ML-r²SCAN+U predicts that Cu8Ge3O16Si (R-3) has a hole mass of 10.9 m₀.
ML-r²SCAN predicts that Nb3O7Cl (Pnma) has a hole mass of 4.8 m₀.
ML-r²SCAN gives OAu2P4 (C2/c) a hole mass of 0.37 m₀.
ML-r²SCAN predicts that BaIO3Sb (P2_1/m) has a hole mass of 1.48 m₀.
ML-r²SCAN+rVV10 predicts that K2PtS10Te2Y2 (R-3m) has a hole mass of 1.44 m₀.
ML-r²SCAN gives CuMg30O32Y (P4/mmm) a hole mass of 16.8 m₀.
ML-r²SCAN+U gives Ca3Mn2O13Tl2W (P2_12_12) a hole mass of 4.5 m₀.
ML-r²SCAN predicts that H5K3Mg (I4/mcm) has a hole mass of 1.58 m₀.